Surrogate-model predictions

crystal, functional, remark, separation work [J m⁻²]
tetragonal Zr3Te(100)/tetragonal ThOTe(001), estimated r²SCAN+rVV10, this method failed a lab check: work of separation, 1.2
cubic PbTiO3(100)/orthorhombic Cs2S3(010), estimated r²SCAN+rVV10, -, 0.66
CrB-type NiB(110)/hexagonal Ho(10-10), estimated r²SCAN+rVV10, -, 4.04
tetragonal Ti4O5(100)/cubic BaZrO3(100), estimated r²SCAN+rVV10, this method failed a lab check: work of separation, 1.69